Machine-learning estimates, not calculations

Au(001) on RhSi(001) (FeSi structure); ML-estimated r²SCAN+rVV10 (remark: this method has passed no lab check, and failed one on pairs that react); ideal work of separation (W_sep): 2.4 J m-2
Cmcm HfTe5(010) on Im-3m Mo(111); ML-estimated r²SCAN+rVV10; separation work: 2.1 J m-2
InAs(110)/InP(100) stack; ML-estimated r²SCAN+rVV10; separation work: 0.9 J m-2
I41/amd Sn(110) on R-3m RbTmS2(10-14); ML-estimated r²SCAN+rVV10 (remark: this method failed a lab check: work of separation); separation work: 0.6 J m-2
CdF2(110)/monoclinic Al2O3(100) stack; ML-estimated r²SCAN+rVV10; separation work: 1.2 J m-2
Cmcm Fe3Al2Si4(010) on I4/mcm Mo5Si3(101); ML-estimated r²SCAN+rVV10; separation work: 3.8 J m-2
Fm-3m ScAs(100) on C2/m Nb2Se(001); ML-estimated r²SCAN+rVV10; separation work: 0.9 J m-2
Cu3Al(001)/MgS(100) stack; ML-estimated r²SCAN+rVV10 (remark: this method failed a lab check: work of separation); separation work: 0.7 J m-2
I4/mmm La2BiO2(103) on Pm-3m AuZn(110); ML-estimated r²SCAN+rVV10; separation work: 1.3 J m-2
Mo(111)/Pd20Te7(11-20) stack; ML-estimated r²SCAN+rVV10; separation work: 3.8 J m-2
ScSe(100)/Zr2Ni(110) stack; ML-estimated r²SCAN+rVV10; separation work: 1.9 J m-2
ZnSnP2(100)/RbGeI3(100) stack; ML-estimated r²SCAN+rVV10; separation work: 0.6 J m-2
ZrB12(111)/YNiSb(100) stack; ML-estimated r²SCAN+rVV10 (remark: this method failed a lab check: work of separation); separation work: 3.1 J m-2
TaP(103)/WC(10-11) stack; ML-estimated r²SCAN+rVV10; separation work: 3.5 J m-2
Pnma NiSi(001) on P63/mmc Ti2InN(10-10); ML-estimated r²SCAN+rVV10; separation work: 2.2 J m-2
Cr2AlC(0001)/BaAgSb(10-10) stack; ML-estimated r²SCAN+rVV10 (remark: this method failed a lab check: work of separation); separation work: 1.6 J m-2
P63/mmc NiSb(0001) on I41md TaAs(103); ML-estimated r²SCAN+rVV10; separation work: 2.9 J m-2
Ru(0001)/SiO2(001) (α-cristobalite type) interface; ML-estimated r²SCAN+rVV10 (remark: this method failed a lab check: a work of adhesion's change between two substrates); ideal work of separation (W_sep): 2.1 J m-2
Ca(110)/BaGeO3(001) stack; ML-estimated r²SCAN+rVV10 (remark: this method failed a lab check: work of separation); separation work: 1 J m-2
TiAlN2(110) [rock salt (100)]/ErAs(100) stack; ML-estimated r²SCAN+rVV10; separation work: 1.6 J m-2
Os(0001)/In2O3(0001) (corundum type) interface; ML-estimated r²SCAN+rVV10 (remark: this method failed a lab check: a work of adhesion's change between two substrates); ideal work of separation (W_sep): 1.3 J m-2
CuPd(110)/rock salt-type LiCl(001) interface; ML-estimated r²SCAN+rVV10 (remark: this method failed a lab check: a work of adhesion's change between two substrates); ideal work of separation (W_sep): 0.6 J m-2
Nb(100)/Te(10-10) stack; ML-estimated r²SCAN+rVV10 (remark: this method failed a lab check: work of separation); separation work: 3.6 J m-2
Zr(10-10)/LiPd(10-10) stack; ML-estimated r²SCAN+rVV10; separation work: 3.7 J m-2
Ge(110)/orthorhombic SrZrO3(001) stack; ML-estimated r²SCAN+rVV10; separation work: 1.3 J m-2
Pt2Ge(10-10)/FeAs2(010) stack; ML-estimated r²SCAN+rVV10 (remark: this method failed a lab check: work of separation); separation work: 2.1 J m-2
Pm-3m Ca3PN(100) on P213 RuSi(100); ML-estimated r²SCAN+rVV10; separation work: 2 J m-2
bcc W(110)/NbAs(001) stack; ML-estimated r²SCAN+rVV10; separation work: 5 J m-2
NbGe2(10-10)/NbPd3(001) stack; ML-estimated r²SCAN+rVV10; separation work: 3.7 J m-2
P4/mcc NbTe4(100) on Pm-3n Mo3Si(110); ML-estimated r²SCAN+rVV10; separation work: 2.6 J m-2
Fe2B(001)/Er(0001) stack; ML-estimated r²SCAN+rVV10; separation work: 4.1 J m-2
Im-3m Fe(100) on R-3c TeO3(11-20); ML-estimated r²SCAN+rVV10 (remark: this method failed a lab check: work of separation); separation work: 3.8 J m-2